Rough figures, taken from calculations and perturbed at random

formula; space group; case; method; remark; result
ZrSiO₄; I4₁/amd, #141; F atom occupying an O lattice site paired with H at an interstitial site (F_O–Hᵢ); approximate HSE06; -; binding energy (positive if they attract) (between neutral defects) 3.55 eV
beta-Si₃N₄; P6₃/m, #176; nitrogen–silicon divacancy (VN–VSi); approximate HSE06; v_Si can rearrange into a lower defect; binding energy (positive if they attract) (v_N(+1) + v_Si(-1) → v_N–v_Si(0)) 3.95 eV
wurtzite GaN; -; F atom occupying a N lattice site paired with a S atom occupying a N lattice site (FN–SN); approximate HSE06; -; binding energy (positive if they attract) (F_N(0) + S_N(+1) → F_N–S_N(+1)) 0.9 eV
periclase (MgO); -; O vacancy paired with H at an interstitial site (V_O–Hᵢ); approximate HSE06; the atom fills the vacancy; binding energy (positive if they attract) (between neutral defects) 2.68 eV
wurtzite AlN; -; Ge atom occupying an Al lattice site paired with a Hf atom occupying an Al lattice site (GeAl–HfAl); approximate HSE06; -; binding energy (positive if they attract) (between neutral defects) 2.23 eV
baddeleyite (ZrO₂); -; Nb atom occupying a Zr lattice site paired with a Zr vacancy (NbZr–VZr); approximate HSE06; v_Zr can rearrange into a lower defect; binding energy (positive if they attract) (Nb_Zr(0) + v_Zr(-4) → Nb_Zr–v_Zr(-4)) -0.01 eV
monoclinic HfO₂; -; Al atom occupying a Hf lattice site paired with an Al atom occupying a Hf lattice site (AlHf–AlHf); approximate HSE06; -; binding energy (positive if they attract) (between neutral defects) 1.99 eV
Ge-I; -; substitutional Sb paired with substitutional Sb (SbGe–SbGe); approximate HSE06; -; binding energy (positive if they attract) (between neutral defects) -0.46 eV
hexagonal La₂O₃; -; Hf atom occupying a La lattice site paired with a La vacancy (HfLa–VLa); approximate HSE06; the host may rearrange around v_La(0); binding energy (positive if they attract) (Hf_La(+1) + v_La(0) → Hf_La–v_La(+1)) 0.03 eV
ordered Hf₀.₅Zr₀.₅O₂; Pc, #7; Al atom occupying a Hf lattice site paired with a W atom occupying a Hf lattice site (AlHf–WHf), ordered alloy; approximate HSE06; "some electrons of Al_Hf–W_Hf(-5) may be the host's own; Al_Hf–W_Hf(-5) may not be converged; some electrons of W_Hf(-4) may be the host's own"; binding energy (positive if they attract) (Al_Hf(-1) + W_Hf(-4) → Al_Hf–W_Hf(-5)) -0.05 eV
3C-SiC; F4̄3m, #216; C-on-Si antisite defect paired with H at an interstitial site (C_Si–Hᵢ); approximate HSE06; -; binding energy (positive if they attract) (between neutral defects) 2.18 eV
low quartz (SiO₂); -; P atom occupying a Si lattice site paired with a Sn atom occupying a Si lattice site (PSi–SnSi); approximate HSE06; -; binding energy (positive if they attract) (P_Si(+1) + Sn_Si(-1) → P_Si–Sn_Si(0)) 1.72 eV
θ-Al₂O₃; C2/m, #12; Al vacancy paired with H at an interstitial site (V_Al–Hᵢ); approximate HSE06; -; binding energy (positive if they attract) (v_Al(-1) + H_i(+1) → v_Al–H_i(0)) 2.14 eV
HfSiO₄; I4₁/amd, #141; La atom occupying a Hf lattice site paired with a La atom occupying a Hf lattice site (LaHf–LaHf); approximate HSE06; -; binding energy (positive if they attract) (La_Hf(-1) + La_Hf(-1) → La_Hf–La_Hf(-2)) -0.2 eV
2H-WSe₂; -; Cl atom occupying a Se lattice site paired with H at an interstitial site (Cl_Se–Hᵢ); approximate HSE06; -; binding energy (positive if they attract) (Cl_Se(+1) + H_i(+1) → Cl_Se–H_i(+2)) -0.27 eV
2H-MoS2; P63/mmc; N on S's site next to a vacancy of Mo; approximate HSE06; N_S–v_Mo can rearrange into a lower defect; binding energy (positive if they attract) (Fermi level at the valence band's top) 0.88 eV
3C-GaP; -; S atom occupying a P lattice site paired with H at an interstitial site (S_P–Hᵢ); approximate HSE06; -; binding energy (positive if they attract) (Fermi level at the conduction band's bottom) 1.12 eV
bixbyite In₂O₃; -; Ge atom occupying an In lattice site paired with a Zn atom occupying an In lattice site (GeIn–ZnIn); approximate HSE06; -; binding energy (positive if they attract) (Fermi level at mid-gap) 0.61 eV
diamond cubic Si; Fd3̄m, #227; B-vacancy complex (BSi–VSi); approximate HSE06; -; binding energy (positive if they attract) (B_Si(-1) + v_Si(+2) → B_Si–v_Si(+1)) 0.7 eV
anatase TiO2; I41/amd; interstitial H next to interstitial H; approximate HSE06; -; binding energy (positive if they attract) (between neutral defects) -0.08 eV
β-Ga₂O₃; C2/m, #12; Cl atom occupying an O lattice site paired with a Li atom occupying a Ga lattice site (ClO–LiGa); approximate HSE06; -; binding energy (positive if they attract) (Fermi level at the conduction band's bottom) 2.12 eV
zinc-blende InP; F4̄3m, #216; N atom occupying a P lattice site paired with an O atom occupying a P lattice site (NP–OP); approximate HSE06; -; binding energy (positive if they attract) (N_P(0) + O_P(+1) → N_P–O_P(+1)) 0.01 eV
zinc-blende Si₀.₅Ge₀.₅; F4̄3m, #216; B atom occupying a Si lattice site paired with O at an interstitial site (B_Si–Oᵢ), ordered alloy; approximate HSE06; B_Si(-1) can rearrange into a lower defect; binding energy (positive if they attract) (between neutral defects) 0.09 eV
zinc-blende GaAs; F-43m; Si on As's site next to a vacancy of Ga; approximate HSE06; "Si_As–v_Ga(0) can rearrange into a lower defect; Si_As–v_Ga can rearrange into a lower defect; v_Ga can rearrange into a lower defect"; binding energy (positive if they attract) (Si_As(-1) + v_Ga(0) + h⁺ → Si_As–v_Ga(0)) 0.79 eV
Cu₂O; Pn3̄m, #224; N atom occupying an O lattice site paired with a N atom occupying an O lattice site (NO–NO); approximate HSE06; -; binding energy (positive if they attract) (N_O(0) + N_O(+1) → N_O–N_O(+1)) -0.06 eV
InGaZnO₄; P2/m, #10; F atom occupying an O lattice site paired with a Sn atom occupying a Ga lattice site (FO–SnGa), ordered alloy; approximate HSE06; -; binding energy (positive if they attract) (F_O(+1) + Sn_Ga(+1) → F_O–Sn_Ga(+2)) -1.07 eV
CaF₂; Fm3̄m, #225; O atom occupying a F lattice site paired with interstitial F (O_F–Fᵢ); approximate HSE06; "O_F–F_i(+2) has rearranged away from the named sites; the host may rearrange around O_F(+2)"; binding energy (positive if they attract) (O_F(+2) + F_i(0) → O_F–F_i(+2)) 1.74 eV
C-type Sc₂O₃; -; Si atom occupying a Sc lattice site paired with a Sc vacancy (SiSc–VSc); approximate HSE06; the host may rearrange around Si_Sc–v_Sc(+1); binding energy (positive if they attract) (Si_Sc(+1) + v_Sc(0) → Si_Sc–v_Sc(+1)) 1.21 eV
GaSb-I; -; Te atom occupying a Sb lattice site paired with a Sb vacancy (TeSb–VSb); approximate HSE06; "Te_Sb–v_Sb(0) can rearrange into a lower defect; the host may rearrange around Te_Sb–v_Sb(0); Te_Sb–v_Sb can rearrange into a lower defect; v_Sb can rearrange into a lower defect"; binding energy (positive if they attract) (Fermi level at mid-gap) 0.82 eV
rutile GeO₂; -; N atom occupying an O lattice site paired with an O vacancy (NO–VO); approximate HSE06; N_O–v_O(+4) may not be converged; binding energy (positive if they attract) (N_O(+2) + v_O(+2) → N_O–v_O(+4)) 0.18 eV